1. NaGa(CO3)(OK)2 (space group Imma): ML-r²SCAN stiffness coefficient c12 32 GPa
2. MgCuSi4Ni4 (space group I4/mmm): ML-r²SCAN stiffness coefficient c12 111 GPa
3. LaRh2SnGe (space group P4/nmm): ML-r²SCAN stiffness coefficient c12 94 GPa
4. Sc5Na3 (space group P63/mcm): ML-r²SCAN stiffness coefficient c12 20 GPa
5. Pr₂O₂Se (space group Cm, no. 8): ML-r²SCAN stiffness coefficient c12 63 GPa
6. Au₂HfMg (space group Fm3̄m, no. 225): ML-r²SCAN stiffness coefficient c12 115 GPa
7. SnZrSrRaO₆ (space group F4̄3m, no. 216): ML-r²SCAN stiffness coefficient c12 91 GPa
8. Hg₆As₈IBr₃O₂₄ (space group P1̄, no. 2): ML-r2SCAN+rVV10 stiffness coefficient c12 28 GPa